Machine-learning estimates, not calculations

ML-r2SCAN+rVV10 run on monoclinic Ga2O3(100)/cubic SrZrO3(100) finished: interfacial work of separation = 1.8 J m-2
ML-r2SCAN+rVV10 run on P4/mmm BaNb4O6(100) on Ibam SiSe2(110) (remark: this method failed a lab check: work of separation) finished: interfacial work of separation = 0.5 J m-2
ML-r2SCAN+rVV10 run on orthorhombic perovskite GdGaO3(100)/cubic Li2Te(110) finished: interfacial work of separation = 0.5 J m-2
ML-r2SCAN+rVV10 run on R-3m RbErS2(0001) on Fd-3m Ge(111) finished: interfacial work of separation = 0.3 J m-2
ML-r2SCAN+rVV10 run on NiAl(110) in contact with PbWO4(101) (scheelite structure) (remark: this method failed a lab check: a work of adhesion's change between two substrates) finished: interfacial work of separation = 0.7 J m-2
ML-r2SCAN+rVV10 run on trigonal Sb2Te(0001)/monoclinic In2Ge2O7(010) (remark: this method failed a lab check: work of separation) finished: interfacial work of separation = 0.6 J m-2
ML-r2SCAN+rVV10 run on hexagonal Hf(10-10)/hexagonal MoC(11-20) finished: interfacial work of separation = 5.7 J m-2
ML-r2SCAN+rVV10 run on P63/mmc Ti(0001) on I4/mcm Ta5Si3(110) finished: interfacial work of separation = 5.1 J m-2
ML-r2SCAN+rVV10 run on Fm-3m ScS(100) on Pnma Cr3C2(001) finished: interfacial work of separation = 2.2 J m-2
ML-r2SCAN+rVV10 run on marcasite-type NiSb2(110)/trigonal BaSb2O6(10-11) (remark: this method failed a lab check: work of separation) finished: interfacial work of separation = 0.9 J m-2
ML-r2SCAN+rVV10 run on body-centered cubic W(100)/cubic BaZrO3(100) (remark: this method failed a lab check: work of separation) finished: interfacial work of separation = 2.4 J m-2
ML-r2SCAN+rVV10 run on orthorhombic Pt3Ge2(100)/orthorhombic Nb2B3(010) finished: interfacial work of separation = 4.5 J m-2
ML-r2SCAN+rVV10 run on hexagonal Co(0001)/cubic RuTe2(110) (remark: this method failed a lab check: work of separation) finished: interfacial work of separation = 2.1 J m-2
ML-r2SCAN+rVV10 run on P63/m Ti3Se4(10-10) on Fm-3m Ar(111) (remark: this method failed a lab check: work of separation) finished: interfacial work of separation = 0.2 J m-2
ML-r2SCAN+rVV10 run on hexagonal Nb3Te4(10-10)/cubic Cu3TaSe4(100) (remark: this method failed a lab check: work of separation) finished: interfacial work of separation = 0.8 J m-2
ML-r2SCAN+rVV10 run on cubic ZrIr3(111)/cubic Yb(111) finished: interfacial work of separation = 3.2 J m-2
ML-r2SCAN+rVV10 run on hexagonal close-packed Os(0001)/hexagonal Hf(0001) finished: interfacial work of separation = 5.8 J m-2
ML-r2SCAN+rVV10 run on γ-Ni(100)/α-Ti2Se(100) finished: interfacial work of separation = 4.3 J m-2
ML-r2SCAN+rVV10 run on Ir(001) on NbSi2(0001) (C40 structure) (remark: this method has passed no lab check, and failed one on pairs that react) finished: interfacial work of separation = 5.4 J m-2
ML-r2SCAN+rVV10 run on trigonal Ag2F(10-10)/hexagonal YGa2(11-20) finished: interfacial work of separation = 2.4 J m-2
ML-r2SCAN+rVV10 run on hexagonal YGa2(10-11)/cubic RuAl(110) finished: interfacial work of separation = 3.1 J m-2
ML-r2SCAN+rVV10 run on cubic FeCo(110)/hexagonal CrSb(10-10) finished: interfacial work of separation = 3.2 J m-2
ML-r2SCAN+rVV10 run on zircon-type YVO4(110)/orthorhombic LaYO3(110) finished: interfacial work of separation = 1.4 J m-2
ML-r2SCAN+rVV10 run on inverse perovskite Ti3AlN(100)/orthorhombic NiSi(001) finished: interfacial work of separation = 3.4 J m-2